These calculated values have been blurred a little, so none is exact

Calculations on a pair made of an Al-for-Hf substitution and a Ta-for-Hf substitution (Al_Hf–Ta_Hf) in ordered Hf0.5Zr0.5O2 [Pc, monoclinic] (an ordered alloy) with approximate HSE06 hybrid DFT (remark: the host may rearrange around Al_Hf–Ta_Hf(+2)) yield a transition level ε(2+/1+) measured down from the CBM of 5.42 eV. Calculations on a pair made of a Nb-for-Hf substitution and an Y-for-Hf substitution (Nb_Hf–Y_Hf) in m-hafnium(IV) oxide with approximate HSE06 hybrid DFT yield an association energy (energy cost of separating the pair) for Nb_Hf^{1+} + Y_Hf^{0} -> (Nb_Hf–Y_Hf)^{1+} of 0.12 eV. Calculations on a pair made of a Ca-for-Ga substitution and a Sn-for-Ga substitution (Ca_Ga–Sn_Ga) in monoclinic gallium sesquioxide with approximate HSE06 hybrid DFT yield an association energy (energy cost of separating the pair) for neutral pair from neutral constituents of 3.91 eV. With approximate HSE06 hybrid DFT, we obtain for a pair made of a Ca-for-Zr substitution and a Ca-for-Zr substitution (Ca_Zr–Ca_Zr) in monoclinic zirconium(IV) oxide [P21/c, monoclinic] (remark: the host may rearrange around Ca_Zr–Ca_Zr(-2)) a transition level ε(2−/4−) measured from the VBM of 1.81 eV. Calculations on interstitial K diffusion in ordered zinc-blende In0.5Ga0.5As [P-4m2, tetragonal] (+1 charge state) with approximate r2SCAN meta-GGA yield an Em (3D) of 1.19 eV. With approximate r2SCAN meta-GGA, we obtain for Ru migration by the interstitial mechanism in ZnSe [F-43m] (zinc-blende, charge +2) (remark: The program warned of excitonic_instability at the lowest form or on the highest hop, so an electronic state may not be the lowest; At the highest saddle the closed shell isn't the lowest electronic state; If the spin changes on the way, to 2 unpaired electrons, the barrier in r2SCAN in the smaller cell could be as low as 1.50 eV; If the spin changes on the way, to 4 unpaired electrons, the barrier in r2SCAN could be as low as 1.34 eV) an Em (3D) of 2.41 eV. Calculations on a pair made of a vacancy on the Si sublattice and interstitial O (V_Si–O_i) in beta-trisilicon tetranitride [P63/m, hexagonal] with approximate HSE06 hybrid DFT (remark: v_Si–O_i(+2) can rearrange into a lower defect; v_Si–O_i can rearrange into a lower defect; v_Si can rearrange into a lower defect) yield an association energy (energy cost of separating the pair) for V_Si^{0} + O_i^{1+} + h⁺ -> (V_Si–O_i)^{2+} of 4.3 eV. With approximate HSE06 hybrid DFT, we obtain for Zn on Ga's site next to a vacancy of Ga in InGaZnO4 [P2/m] (an ordered alloy) (remark: v_Ga(-2) can rearrange into a lower defect; v_Ga can rearrange into a lower defect) an association energy (energy cost of separating the pair) for Zn_Ga^{1-} + V_Ga^{2-} -> (Zn_Ga–V_Ga)^{3-} of -0.4 eV.